formula, method, remark, formation energy per atom (E_form) [eV atom⁻¹]
amorphous Sc87Mo13 at 2.180 g/cm³, ML-r2SCAN+rVV10, a learned potential made the glass, 0.21
amorphous 65ZnO·35TiO₂, ML-r2SCAN+rVV10, a learned potential made the glass, -2.34
amorphous Ga45Sn35In20 oxide, ML-r2SCAN+rVV10, a learned potential made the glass, -1.86
a-W₂₄Te₃₈Se₂₆S₁₂, ML-r2SCAN+rVV10, a learned potential made the glass, -0.25
amorphous Zr43Pb36Bi21 oxide, ML-r2SCAN+rVV10, a learned potential made the glass, -2.45
amorphous 74TiO₂·19GeO₂·7SiO₂, ML-r2SCAN+rVV10, a learned potential made the glass, -2.96
amorphous Ni94In6 oxide, ML-r2SCAN+rVV10, a learned potential made the glass, -1.34
a-Pt₄₉Se₅₁, ML-r2SCAN+rVV10, a learned potential made the glass, -0.47
amorphous 60Al₂O₃·33.6BaO·6.4SiO₂, ML-r2SCAN+rVV10, a learned potential made the glass, -3.25
amorphous Al38Hf37Si14Zn11 oxide, ML-r2SCAN+rVV10, a learned potential made the glass, -3.24
amorphous 52.7B₂O₃·47.3SiO₂, ML-r2SCAN+rVV10, a learned potential made the glass, -2.67
amorphous 75TiO₂·25GeO₂, ML-r2SCAN+rVV10, a learned potential made the glass, -2.89
amorphous 66.3MgO·18.3In₂O₃·15.4TeO₂, ML-r2SCAN+rVV10, a learned potential made the glass, -2.28
a-Ge₂₀Te₅Se₇₅, ML-r2SCAN+rVV10, a learned potential made the glass, -0.09
Co₇₀Nb₇B₂₃ metallic glass, ML-r2SCAN, a learned potential made the glass, -0.01
a-Si₀.₈₈Al₀.₁₂O₀.₈₅₂N₀.₇₂₆, ML-r2SCAN+rVV10, a learned potential made the glass, -2.01